{"compound": "amorphous Ag₁₂Si₄₀Te₃₈Se₁₀ (at.%)", "method": "ML-r²SCAN with HSE06's shift", "remark": "a learned potential made the glass; this method failed a lab check", "estimated optical band gap (Tauc) [eV]": 0.80}
{"compound": "amorphous Sr62Si22Sc16 oxide", "method": "ML-r²SCAN with HSE06's shift", "remark": "a learned potential made the glass; this method failed a lab check", "estimated optical band gap (Tauc) [eV]": 5.06}
{"compound": "amorphous (Ta₂O₅)₀.₆₁(Ga₂O₃)₀.₃₉", "method": "ML-r²SCAN with HSE06's shift", "remark": "a learned potential made the glass; this method failed a lab check", "estimated optical band gap (Tauc) [eV]": 4.85}
{"compound": "amorphous Ga36Se28La36", "method": "ML-r²SCAN with HSE06's shift", "remark": "a learned potential made the glass; this method failed a lab check", "estimated optical band gap (Tauc) [eV]": 2.02}
{"compound": "amorphous (Nb₂O₅)₀.₄₉₅(Al₂O₃)₀.₃₇₄(BaO)₀.₁₃₁", "method": "ML-r²SCAN with HSE06's shift", "remark": "a learned potential made the glass; this method failed a lab check", "estimated optical band gap (Tauc) [eV]": 4.40}
{"compound": "amorphous Ge35As10Se49S6", "method": "ML-r²SCAN with HSE06's shift", "remark": "a learned potential made the glass; this method failed a lab check", "estimated optical band gap (Tauc) [eV]": 1.30}
{"compound": "amorphous (SiO₂)₀.₇₈(Li₂O)₀.₁₅₂(B₂O₃)₀.₀₆₇", "method": "ML-r²SCAN with HSE06's shift", "remark": "a learned potential made the glass; this method failed a lab check", "estimated optical band gap (Tauc) [eV]": 7.14}
{"compound": "amorphous (B₂O₃)₀.₅₂₇(SiO₂)₀.₃₆₆(SrO)₀.₁₀₇", "method": "ML-r²SCAN with HSE06's shift", "remark": "a learned potential made the glass; this method failed a lab check", "estimated optical band gap (Tauc) [eV]": 7.49}